All results below come from a machine-learned surrogate that estimates what the named method would give; none is a calculation or measurement. Some random noise has been added.

Based on ML-predicted HSE06, the binding energy for the As-on-In substitution as a nearest neighbour of a vacancy left by a missing O atom in bixbyite In2O3 (remark: all defects neutral) is estimated at 0.9 eV.
For crystalline InGaZnO4, with Ga and Zn ordered in rows with Sn on the In sublattice sitting right next to Li on the Zn sublattice, ML-predicted HSE06 gives the pair binding energy (neutral charge states, negative if unbound) as about 3.03 eV.
The value we adopt for the ML-predicted HSE06 binding energy (separated minus paired, all defects neutral) of the 1NN complex of a single Ag atom replacing Ga with a single Sb atom replacing Ga in zinc-blende GaP is 2.37 eV.
For one Br atom in place of a host Se atom directly beside Pt on the W sublattice in bulk 2H-WSe2, the binding energy (separated minus paired, all defects neutral) expected from ML-predicted HSE06 is about 2.2 eV.
